# Surrogate-model predictions for possibly hypothetical materials (not simulated directly)

ML-r2SCAN run on tetragonal intermetallic TaAgSc in #129 finished: Re εr at 633 nm wavelength = 2.1
ML-r2SCAN run on hexagonal hafnium titanium oxide Hf2TiO3 in #194 finished: Re εr at 633 nm wavelength = 5.2
ML-r2SCAN run on trigonal intermetallic Ti6Ta2Mo in #164 finished: Re εr at 633 nm wavelength = -2.7
ML-r2SCAN run on orthorhombic intermetallic SrNiPtAl5 in #44 finished: Re εr at 633 nm wavelength = -2.3
ML-r2SCAN run on MgPtAgTe in Pm finished: Re εr at 633 nm wavelength = 5.7
ML-r2SCAN run on HfMgAu in I4mm finished: Re εr at 633 nm wavelength = -0.4
ML-r2SCAN run on trigonal Ni2Ge2Mo12Pd3Au4 in #143 finished: Re εr at 633 nm wavelength = -2.2
ML-r2SCAN run on tetragonal intermetallic CuPdZn2 in #123 finished: Re εr at 633 nm wavelength = -12.7
ML-r2SCAN run on Zn2AgBIr2Rh2 in P4/mmm finished: Re εr at 633 nm wavelength = -0.4
ML-r2SCAN run on orthorhombic TiScSi3Ge in #20 finished: Re εr at 633 nm wavelength = 4.8
ML-r2SCAN+rVV10 run on orthorhombic Sc4PS2 in #63 finished: Re εr at 633 nm wavelength = -1.7
ML-r2SCAN run on orthorhombic zirconium platinum phosphide ZrPt5P2 in #71 finished: Re εr at 633 nm wavelength = 4.9
ML-r2SCAN run on orthorhombic Au2GeBi in #59 finished: Re εr at 633 nm wavelength = -17.2
ML-r2SCAN run on rhombohedral intermetallic Nb2Ir3In2 in #166 finished: Re εr at 633 nm wavelength = 13.1
ML-r2SCAN run on orthorhombic yttrium nickel silver fluoride Y2Ni2AgF in #63 finished: Re εr at 633 nm wavelength = -2.5
ML-r2SCAN run on monoclinic intermetallic Pd8SnNi2 in #12 finished: Re εr at 633 nm wavelength = -11.1
ML-r2SCAN run on Co4Ni3B3 in P63mc finished: Re εr at 633 nm wavelength = -4.2
ML-r2SCAN run on cubic strontium copper aluminum telluride SrCu2AlTe4 in #200 finished: Re εr at 633 nm wavelength = 8.3
ML-r2SCAN run on triclinic CuCoY12Ba2N10 in #1 finished: Re εr at 633 nm wavelength = 2.8
ML-r2SCAN run on hexagonal intermetallic PaAg2 in #191 finished: Re εr at 633 nm wavelength = -11.4
ML-r2SCAN run on Au2OsIn in P4/mmm finished: Re εr at 633 nm wavelength = 3.3
ML-r2SCAN run on Pd4Ga3 in R-3 finished: Re εr at 633 nm wavelength = -6.1
ML-r2SCAN run on tetragonal platinum aluminum germanide PtAl6Ge2 in #129 finished: Re εr at 633 nm wavelength = 11.9
ML-r2SCAN run on orthorhombic intermetallic MnPd in #71 finished: Re εr at 633 nm wavelength = 6.0